Values estimated by a neural network (not first-principles results)

[ML-r²SCAN+SOC] V2Ga2CuP2RhS11 in P-3: r2SCAN gap with the coupling = 0.69 eV
[ML-r²SCAN+SOC] hexagonal Ba3O9W2 in P6_3/mmc: r2SCAN gap with the coupling = 3.47 eV
[ML-r²SCAN+SOC] tetragonal Ca2F2ORa2Se2 in I4/mmm: r2SCAN gap with the coupling = 3.17 eV
[ML-r²SCAN+SOC] Na2Zn3SiAs4 in C222: r2SCAN gap with the coupling = 0.53 eV
[ML-r²SCAN+SOC] monoclinic Ac2AsK3S6 in C2/m: r2SCAN gap with the coupling = 2.77 eV
[ML-r²SCAN+SOC] rhombohedral Ga2H8NaRb in R-3: r2SCAN gap with the coupling = 5.52 eV
[ML-r²SCAN+SOC] C6H6BClO2 in P21/c: r2SCAN gap with the coupling = 3.80 eV
[ML-r²SCAN+SOC] tetragonal N4SiSnZn2 in I-42m: r2SCAN gap with the coupling = 1.42 eV